Estimates for ideal, clean interfaces

{"compound": "TiN(001) on top of RuB2(110)", "method": "ML-r2SCAN+rVV10", "remark": "this method has passed no lab check, and failed one on pairs that react", "work of separation [J/m²]": 2.04}
{"compound": "CuMnAs(001) on top of Ac(100)", "method": "ML-r2SCAN+rVV10", "work of separation [J/m²]": 2.46}
{"compound": "TaTe2(20-1) on top of Cu3Al(001)", "method": "ML-r2SCAN+rVV10", "work of separation [J/m²]": 0.94}
{"compound": "TiN(100) on top of Ba2BiSbO6(01-12)", "method": "ML-r2SCAN+rVV10", "remark": "this method failed a lab check: work of separation", "work of separation [J/m²]": 0.9}
{"compound": "F-43m GaAs(111)B on P-3m1 AgScSe2(0001)", "method": "ML-r2SCAN+rVV10", "work of separation [J/m²]": 1.34}
{"compound": "RbF(100) on top of As2Te3(100)", "method": "ML-r2SCAN+rVV10", "work of separation [J/m²]": 0.17}
{"compound": "ZnAl2Te4(100) on top of rhombohedral CuAlO2(01-12)", "method": "ML-r2SCAN+rVV10", "work of separation [J/m²]": 0.25}
{"compound": "Fm-3m ZrC(100) on I4/mmm VNi3(001)", "method": "ML-r2SCAN+rVV10", "work of separation [J/m²]": 4.54}